Estimates, from a fitted model

For each compound: ML-estimated isotropic shear modulus [gigapascals]; ML-estimated melting temperature [K]; ML-estimated thermal conductivity [W/(cm K)]; ML-estimated enthalpy of formation from the elements [eV per atom]; ML-estimated highest phonon frequency [cm⁻¹]
Ti0.92Ga0.08 is 48 1600 0.08 -0.12 280
Pr6Cd2Ga4Se8S9 is 27 1400 0.008 -1.58 370
Sr0.4Ca0.6H2O2 is 20 1000 0.073 -2.03 4000
Al18Cu2Mg3 is 34 910 0.57 -0.08 350
Sm2Eu2Mo2Ru2O13 is 63 1800 0.024 -2.60 740
NbAlCo is 80 1700 0.09 -0.43 380
Ti3Ga0.022Al1.078C1.8 is 120 2300 0.32 -0.82 660
Fe2NB2 is 120 1600 0.17 -0.36 960